# Learned estimates of DFT results for materials that may not exist (not calculations)

K₀.₅Ag₀.₅TaO₃/LaLuO₃ heterojunction, pseudomorphic on PbSn₀.₅Ti₀.₅O₃(001) by an ML model of a dielectric-dependent hybrid + SOC (remark: this method failed a lab check) → electron barrier from the first layer into the second 3.26 eV
BaIn₂P₂ [P6₃/mmc, hexagonal] by ML-r2SCAN+rVV10 (remark: without LO-TO splitting) → highest zone-center phonon frequency 280 cm-1
Cs2RbTa3Br18 [Fmmm] by ML-r2SCAN+rVV10 → shear modulus 6.6 GPa
Cs₅Nb₂Br₅Cl₉ [Cm, monoclinic] by ML-r2SCAN+rVV10 and HSE06 → static dielectric constant 6.27
Sr₄Ir₆O₁₉ [I23, cubic] by ML-r2SCAN, quasi-harmonic to first order → mean linear thermal expansion at 300 K by r2SCAN 7.1 10⁻⁶/K
ZnO(0001̄) with a ZrSi₂ overlayer by ML-r2SCAN → interface energy -2.94 J/m²
(010)-oriented InOsO₄ surface [P2/c, monoclinic], from the bulk band edges by ML-r2SCAN+U → ionization energy 5.88 eV
(0001)-oriented SrZn(HfO₃)₂ surface [R3̄, rhombohedral] by ML-r2SCAN+rVV10 → surface energy 0.76 J/m2
In₀.₅Al₀.₅As₀.₅₆₂₅Sb₀.₄₃₇₅/Zn₀.₅Cd₀.₅S₀.₁₂₅Se₀.₄₃₇₅Te₀.₄₃₇₅ heterojunction, pseudomorphic on ZnTe(001) by ML-HSE06 + SOC (remark: this method failed a lab check) → hole barrier from the first layer into the second 0.57 eV
Cs8Pb [I4/mmm] by ML-r2SCAN → bulk modulus 8.0 GPa
ThIr₅(0001) [P6/mmm]/GeO₂(101̄1) [P3₁21] interface by ML-r2SCAN+rVV10 with HSE06 band edges (remark: this method failed a lab check) → electron barrier 0.85 eV
CuAlO₂ [P6₃/mmc, hexagonal], substitutional vanadium impurity at the Al site by ML-r2SCAN with HSE06 band edges (remark: further charges may be stable) → transition level above valence band (+1/0) 1.06 eV